Values estimated by a neural network for possibly hypothetical materials (not first-principles results)

Crystal; Method; Remark; Electron barrier from the first layer into the second [eV]
LaGaxY1−xO3 (x = 0.25)–LaInO3 heterointerface (substrate: KNbO3(001)); an ML model of a dielectric-dependent hybrid + spin-orbit coupling; this method failed a lab check; -1.39
β-Al0.5In0.25Ga1.25O3/β-Al0.75Ga1.25O3 on β-Al0.75Ga1.25O3(−201); an ML model of a dielectric-dependent hybrid + spin-orbit coupling; this method failed a lab check; 0.37
LaSc0.5In0.5O3/Ba0.5Pb0.5ZrO3 on LaAl0.25Sc0.75O3(001); an ML model of a dielectric-dependent hybrid + spin-orbit coupling; this method failed a lab check; -1.89
β-Al1.25In0.25Ga0.5O3–β-AlInxGa1−xO3 (x = 0.25) heterointerface (substrate: β-Al0.75Ga1.25O3(001)); an ML model of a dielectric-dependent hybrid + spin-orbit coupling; this method failed a lab check; -0.13